Machine-learning estimates, not calculations

{"compound": "m-hafnia", "system": "complex of a rhenium dopant on a hafnium site and a titanium dopant on a hafnium site (ReHf–TiHf)", "method": "estimated HSE06", "binding energy (positive if they attract) (Re_Hf(+1) + Ti_Hf(0) → Re_Hf–Ti_Hf(+1)) [eV]": 0.07}
{"compound": "cubic Sc2O3", "space_group": "Ia-3", "system": "Se on O's site next to interstitial Li", "method": "ML-estimated HSE06", "binding energy (positive if they attract) (between neutral defects) [eV]": 0.3}
{"compound": "alpha-quartz SiO2", "space_group": "P3221", "system": "Sr on Si's site next to interstitial F", "method": "ML-estimated HSE06", "binding energy (positive if they attract) (Sr_Si(+1) + F_i(+1) → Sr_Si–F_i(+2)) [eV]": 2.11}
{"compound": "beta-gallium(III) oxide", "system": "complex of an arsenic dopant on an oxygen site and a nitrogen dopant on an oxygen site (AsO–NO)", "method": "surrogate HSE06", "remark": "shallow levels aren't counted", "transition level above valence band (+1/0) [eV]": 2.35}
{"compound": "disilicon dinitride oxide", "space_group": "Cmc21", "system": "complex of a selenium dopant on an oxygen site and a lithium interstitial defect (Se_O–Li_i)", "method": "ML-estimated HSE06", "binding energy (positive if they attract) (between neutral defects) [eV]": 0.75}
{"compound": "SnO2", "space_group": "P42/mnm", "system": "Y migration by the vacancy mechanism, rutile, on Sn's site, paired with a vacancy of Sn, charge -5", "method": "ML-estimated r²SCAN", "migration barrier [eV]": 2.61}
{"compound": "cubic cerium dioxide", "system": "complex of a carbon dopant on an oxygen site and a strontium dopant on a cerium site (CO–SrCe)", "method": "ML-predicted HSE06", "remark": "shallow levels aren't counted", "transition level above valence band (0/-2) [eV]": 2.75}
{"compound": "3C-silicon carbide", "space_group": "F-43m", "system": "complex of a beryllium dopant on a silicon site and a chlorine dopant on a carbon site (BeSi–ClC)", "method": "ML-estimated HSE06", "remark": "shallow levels aren't counted", "transition level below conduction band (+1/-1) [eV]": 0.01}
{"compound": "TiO2", "space_group": "I41/amd", "system": "Fe migration by the interstitial mechanism, anatase, charge 0", "method": "ML-r²SCAN", "migration barrier [eV]": 0.73}
{"compound": "silicon", "system": "complex of an iron interstitial defect and a lithium interstitial defect (Fe_i–Li_i)", "method": "estimated HSE06", "binding energy (positive if they attract) (Fermi level at the valence band's top) [eV]": -0.25}
{"compound": "ZrO2", "space_group": "P42/nmc", "system": "Mn migration by the vacancy mechanism, tetragonal, on Zr's site, paired with a vacancy of Zr, charge -1", "method": "estimated r²SCAN", "migration barrier [eV]": 3.28}
{"compound": "carbon", "space_group": "Fd-3m", "system": "complex of a substitutional hafnium impurity and a beryllium interstitial defect (Hf_C–Be_i)", "method": "ML-predicted HSE06", "binding energy (positive if they attract) (Fermi level at the conduction band's bottom) [eV]": 0.71}